Estimated by a model fitted to DFT

Ta2Se(001) [P4/nmm] deposited on IrO2(110) [P42/mnm] was studied in surrogate r2SCAN+rVV10, where its interface separation energy equals 0.7 J m-2.
Within surrogate r2SCAN+rVV10, Ba2ZrO4(001) [I4/mmm] deposited on PbTiO3(100) [P4mm] is found to have an interface separation energy of 1.2 J m-2.
ZnGeP2(101) [I-42d] deposited on LiBr(110) [Fm-3m] was studied in surrogate r2SCAN+rVV10, where its interface separation energy equals 0.4 J m-2.
Pm-3m LaSn3(110) on R-3m CuInO2(11-20) was studied in surrogate r2SCAN+rVV10 (remark: this method failed a lab check: work of separation), where its interface separation energy equals 1.8 J m-2.
Within surrogate r2SCAN+rVV10, P63/mmc Co(0001) on Pa-3 RuTe2(111) (remark: this method failed a lab check: work of separation) is found to have an interface separation energy of 2.1 J m-2.
Within surrogate r2SCAN+rVV10, PrH2(111) [Fm-3m] deposited on KZnF3(100) [Pm-3m] (remark: this method failed a lab check: work of separation) is found to have an interface separation energy of 1.1 J m-2.
MgWO4(110) [P2/c] deposited on Sr2SnS4(010) [Ama2] was studied in surrogate r2SCAN+rVV10, where its interface separation energy equals 0.7 J m-2.
LiTl(110) [Pm-3m] deposited on Cs2ZrCl6(110) [Fm-3m] was studied in surrogate r2SCAN+rVV10 (remark: this method failed a lab check: work of separation), where its interface separation energy equals 0.3 J m-2.
BaCu4S3(011) [Cmcm] deposited on KYS2(10-14) [R-3m] was studied in surrogate r2SCAN+rVV10, where its interface separation energy equals 0.8 J m-2.
Na(110) [Im-3m] deposited on OsP2(010) [Pnnm] was studied in surrogate r2SCAN+rVV10 (remark: this method failed a lab check: work of separation), where its interface separation energy equals 1.4 J m-2.
CaHI(001) [P4/nmm] deposited on PrOCl(001) [P4/nmm] was studied in surrogate r2SCAN+rVV10, where its interface separation energy equals 0.4 J m-2.
Pm-3n V3Sb(110) on P63/mmc Ru(0001) was studied in surrogate r2SCAN+rVV10, where its interface separation energy equals 5.5 J m-2.
Fd-3m NdPt2(110) on P42/mnm NiF2(100) was studied in surrogate r2SCAN+rVV10 (remark: this method failed a lab check: work of separation), where its interface separation energy equals 1.6 J m-2.
Within surrogate r2SCAN+rVV10, TiB(101) [Pnma] deposited on PtIn2(111) [Fm-3m] is found to have an interface separation energy of 2.9 J m-2.
Within surrogate r2SCAN+rVV10, YSi(010) [Cmcm] deposited on ZrPtGe(001) [Pnma] is found to have an interface separation energy of 3 J m-2.
In(101) [I4/mmm] deposited on Nd2O2S(0001) [P-3m1] was studied in surrogate r2SCAN+rVV10 (remark: this method failed a lab check: work of separation), where its interface separation energy equals 0.6 J m-2.
Within surrogate r2SCAN+rVV10, Ga(010) on MoC(10−11) (tungsten carbide structure) (remark: this method has passed no lab check, and failed one on pairs that react) is found to have a work of interfacial separation per unit area of 2.9 J m-2.
Within surrogate r2SCAN+rVV10, AlInN2(100) [Pmc21] [wurtzite (11-20)] deposited on BaSrTi2O6(110) [I4mm] [perovskite (100)] is found to have an interface separation energy of 2.7 J m-2.
V(110) in contact with MoSi2(110) was studied in surrogate r2SCAN+rVV10 (remark: this method has passed no lab check, and failed one on pairs that react), where its work of interfacial separation per unit area equals 4.9 J m-2.
MoB2(01-12) [R-3m] deposited on Ta2AlC(0001) [P63/mmc] was studied in surrogate r2SCAN+rVV10, where its interface separation energy equals 4.5 J m-2.
Hf(0001) [P63/mmc] deposited on BaTiSi3O9(0001) [P-6c2] was studied in surrogate r2SCAN+rVV10 (remark: this method failed a lab check: work of separation), where its interface separation energy equals 2.7 J m-2.
Within surrogate r2SCAN+rVV10, Mg(10-11) [P63/mmc] deposited on Ti3Al(10-10) [P63/mmc] is found to have an interface separation energy of 2.5 J m-2.
Within surrogate r2SCAN+rVV10, I41md TaP(001) on P-3m1 SrMg2Bi2(10-11) (remark: this method failed a lab check: work of separation) is found to have an interface separation energy of 2 J m-2.
Within surrogate r2SCAN+rVV10, VN(100) [Fm-3m] deposited on CoCr2O4(100) [Fd-3m] (remark: this method failed a lab check: work of separation) is found to have an interface separation energy of 2.6 J m-2.
Within surrogate r2SCAN+rVV10, Cr3Si(100) [Pm-3n] deposited on NbIr3(100) [Pm-3m] is found to have an interface separation energy of 5.2 J m-2.
Zn(0001) [P63/mmc] deposited on Nb5B6(010) [Cmmm] was studied in surrogate r2SCAN+rVV10, where its interface separation energy equals 3.4 J m-2.
Ba2ZnN2(001) [I4/mmm] deposited on AgAlS2(101) [I-42d] was studied in surrogate r2SCAN+rVV10, where its interface separation energy equals 1 J m-2.
Within surrogate r2SCAN+rVV10, HoTl(110) [Pm-3m] deposited on CrB4(001) [Pnnm] is found to have an interface separation energy of 3.1 J m-2.
YSi(010) [Cmcm] deposited on Ti2O(0001) [P-3m1] was studied in surrogate r2SCAN+rVV10, where its interface separation energy equals 2.4 J m-2.
CaZn2As2(0001) [P-3m1] deposited on HfO2(110) [Fm-3m] was studied in surrogate r2SCAN+rVV10, where its interface separation energy equals 1.2 J m-2.
Within surrogate r2SCAN+rVV10, HfSe3(001) [P21/m] deposited on ZrCoBi(110) [F-43m] is found to have an interface separation energy of 1.3 J m-2.
Within surrogate r2SCAN+rVV10, KDyS2(10-11) [R-3m] deposited on GeSe(100) [Pnma] is found to have an interface separation energy of 0.4 J m-2.